Calculated results with some random noise added

The Ta_Zr-V_O pair in baddeleyite (ZrO2) was studied in approximate HSE06, where its charge-neutral pair binding energy equals 0.05 eV. Zirconium migration by the interstitial mechanism in GeO2 [P3121] (α-quartz, charge +2) was studied in approximate r2SCAN (remark: At the highest saddle the closed shell isn't the lowest electronic state), where its rate-limiting migration barrier (along [0 0 1]) equals 2.51 eV. Within approximate HSE06, Na on the Ca sublattice and substitutional Na on the Ca site on neighbouring sites in CaF2 [Fm-3m] is found to have a 0/-1 thermodynamic level (from VBM) of 1.39 eV. Within approximate HSE06, a C atom occupying an O site paired with Y in place of one Zr atom in HfZrO4 [Pc] (an ordered alloy) is found to have a thermodynamic -2/-3 level above the valence band of 3.93 eV. Within approximate HSE06, a Si_Hf substitution paired with an extra, interstitial O atom in monoclinic HfO2 is found to have a position of the +1/0 level above the VBM of 0.99 eV. Within approximate HSE06, the O vacancy paired with the O vacancy in wurtzite BeO is found to have a binding energy associated with v_O(0) + v_O(0) → v_O–v_O(0) of 0.2 eV. Ta_int^+5 in α-Al2O3 was studied in approximate HSE06 (remark: 1 of the search's elastic bands or relaxations gave no result, which could hide a lower path; In r2SCAN a form with the displaced host atom further from the guest, or the host further rearranged, lies up to 0.3 eV below the lowest compact form), where its migration barrier (along [0 0 1]) equals 5 eV. The nearest-neighbour configuration of Na occupying one Sr site and Nb substituting for Ti in tetragonal SrTiO3 [I4/mcm] was studied in approximate HSE06 (remark: sensitive to the host's soft mode; the perfect host can distort, which the reference lacks), where its binding energy of the complex formed via Na_Sr(-1) + Nb_Ti(+1) → Na_Sr–Nb_Ti(0) equals 0.42 eV. Within approximate HSE06, As on N's site next to Ca on Ga's site in wurtzite GaN (remark: As_N–Ca_Ga can rearrange into a lower defect) is found to have an energy lowering upon pairing, As_N(+1) + Ca_Ga(+1) → As_N–Ca_Ga(+2) of 1.36 eV. Diffusing Pd interstitials, q = 0 in CdTe [F-43m] (zinc-blende) was studied in approximate r2SCAN, where its long-range migration barrier (in all three dimensions) equals 0.8 eV. Within approximate HSE06, an O interstitial beside Sn at a Si site in α-quartz SiO2 [P3221] is found to have an energy lowering upon pairing, Sn_Si(0) + O_i(+1) → Sn_Si–O_i(+1) of 0.56 eV. The Mg_Ga substitutional defect and Zn substituting for Ga on neighbouring sites in zinc-blende GaP [F-43m] was studied in approximate HSE06, where its binding energy for E_F pinned at the valence band's top equals 0.04 eV.